Predictions of a model fitted to DFT for real and hypothetical materials (not simulated directly).

Calculations on NiTe2SeO7 (P321) (at 300 K) with ML-r²SCAN yield an isotopically pure κph of 2.0 W/(m K).
Calculations on ZrTe3(001) (P21/m) on a Ni3Se2(10-11) (R32) substrate with ML-r2SCAN+rVV10 (remark: this method failed a lab check) yield a separation work of 0.5 J m-2.